Surrogate-model predictions

Task: estimate the ML-estimated hybrid DFT (HSE06) result for a substitutional Te impurity at the C site next to a substitutional vanadium impurity at the Si site in 4H-SiC (remark: shallow levels aren't counted).
Answer: (+/0) charge transition level below the CBM 0.42 eV

Q: What does ML-HSE06 give for the Ca_In-Ta_In pair in bixbyite In2O3?
A: The binding energy (positive if they attract) (between neutral defects) is 2.98 eV.